formula; symmetry; functional; mean electron mass [m_e]
C₂₈H₂₂Se₄; P1̄, triclinic; ML-r2SCAN+rVV10; 2.8
C₈H₄Br₃N; P2₁/c, monoclinic; ML-r2SCAN+rVV10; 4.7
LaTm₃S₆; P2₁/m, monoclinic; ML-r2SCAN; 0.70
MnThO₄; P4/mmm, tetragonal; ML-r2SCAN; 0.74
beryllium sulfate; P2₁/m, monoclinic; ML-r2SCAN+U+rVV10; 0.58
Tl2NpSi3O9; P63/m; ML-r2SCAN; 13.5
C6H4CdN2O4Se3; P212121; ML-r2SCAN+rVV10; 8.1
H₂₂C₁₁S₆N₁₁; P1, triclinic; ML-r2SCAN+rVV10; 10.3
Rb₃Li₃SnCl₈; P2₁2₁2₁, orthorhombic; ML-r2SCAN+U; 2.48
CoH6N8O5; P21/m; ML-r2SCAN+rVV10; 20.4
KNa2LaSb2; P-3m1; ML-r2SCAN+rVV10; 0.68
CsK₂CdCl₅; I4/mcm, tetragonal; ML-r2SCAN+rVV10; 0.55
NpHBr₂; P1̄, triclinic; ML-r2SCAN+rVV10; 18.7
KNa₃Ga₄Te₈; P2₁, monoclinic; ML-r2SCAN+rVV10; 0.44
Mg2ZnGe3P6; Cc; ML-r2SCAN+rVV10; 0.44
Rb₃Ca₂La₄Nd₆In₅Se₂₀; Cmcm, orthorhombic; ML-r2SCAN+rVV10, without spin-orbit coupling, over all directions; 0.69